Surrogate-model predictions

According to ML-HSE06 hybrid DFT, a nearest-neighbor N_O–K_i pair in cubic yttrium(III) oxide (Ia-3) has a binding energy (positive if they attract) (Fermi level at the conduction band's bottom) of 0.12 eV.
At the ML-HSE06 hybrid DFT level, a nearest-neighbor B_Si–Zn_C pair in 4H-silicon carbide (P63mc) shows a binding energy (positive if they attract) (B_Si(-1) + Zn_C(0) → B_Si–Zn_C(-1)) of 1.45 eV.